Machine-learning estimates, not calculations

[ML-predicted HSE06] anatase TiO2 (space group I41/amd), first-neighbour pair formed by a single K interstitial and the Li interstitial: reaction energy gain for K_i(+1) + Li_i(+1) → K_i–Li_i(+2) = -0.03 eV
[surrogate HSE06] wurtzite AlN, N monovacancy directly beside a single Br atom replacing N: binding energy (positive if they attract) (Br_N(0) + v_N(-2) → Br_N–v_N(-2)) = 1.69 eV
[ML-HSE06] ferroelectric orthorhombic HfO2, N_O-K_i pair: reaction energy gain for N_O(+5) + K_i(+1) → N_O–K_i(+6) = -0.32 eV
[ML-predicted HSE06] zinc-blende CdTe, single Si atom replacing Cd and a single H interstitial side by side: fixed-charge binding energy (q = +3) = -0.36 eV
[ML-estimated HSE06] cassiterite (SnO2), 1NN complex of substitutional Be on the Sn site with Sb at a site normally held by Sn: charge-conserving binding energy for Be_Sn(-2) + Sb_Sn(+1) → Be_Sn–Sb_Sn(-1) = 0.99 eV
[ML-predicted HSE06] monoclinic ZrO2, nearest-neighbour pair of interstitial Cr and Ca at a site normally held by Zr: energy gain upon Ca_Zr(-2) + Cr_i(+3) → Ca_Zr–Cr_i(+1) = 1.83 eV
[ML-HSE06] InGaZnO4 (space group P2/m), F on O's site next to S on O's site, an ordered alloy: binding energy (positive if they attract) (F_O(+1) + S_O(+4) → F_O–S_O(+5)) = -1.14 eV
[ML-estimated HSE06] fluorite CaF2, sodium in place of one calcium atom paired with rhenium substituting for calcium: neutral complex dissociation energy = 5.9 eV
[surrogate HSE06] 4H-SiC, Cd_Si-P_C complex: neutral complex dissociation energy = 3.21 eV
[ML-predicted HSE06] zinc-blende Si0.5Ge0.5, complex formed by tantalum substituting for silicon and vanadium substituting for silicon, alloy in an ordered configuration: binding energy for (Ta(Si)–vanadium(Si)) (q = +1) formed from Ta(Si) (q = +1) + vanadium(Si) (q = 0) (positive means attraction) = 0.19 eV
[ML-predicted HSE06] diamond cubic Si (space group Fd-3m), Se on Si's site next to interstitial vanadium (V, which isn't a vacancy): binding energy of the complex (positive means attraction) for (Se(Si)–vanadium(i))^•• formed from Se(Si)^• + vanadium(i)^• = 0.45 eV
[surrogate HSE06] HfZrO4 (space group Pc), Ta_Zr-Ti_Hf complex, an ordered alloy: binding energy (positive if they attract) (Ta_Zr(+1) + Ti_Hf(0) → Ta_Zr–Ti_Hf(+1)) = 0.14 eV
[ML-estimated HSE06] cubic BAs, arsenic vacancy beside selenium on the arsenic site: binding energy, neutral complex from neutral partners = 1.71 eV
[surrogate HSE06] hexagonal GaN, Li substituting for Ga next to N at an interstitial site: Fermi-level-dependent binding energy at mid-gap = 2.26 eV
[estimated HSE06] alpha-Al2O3, Be substituting for Al paired with Mg on the Al site: binding energy (positive if they attract) (Be_Al(-1) + Mg_Al(-1) → Be_Al–Mg_Al(-2)) = -0.45 eV
[estimated HSE06] diamond-cubic Ge (space group Fd-3m), Si at a site normally held by Ge and the C_i defect on neighbouring sites: binding energy (positive if they attract) (Si_Ge(0) + C_i(+1) → Si_Ge–C_i(+1)) = 0.39 eV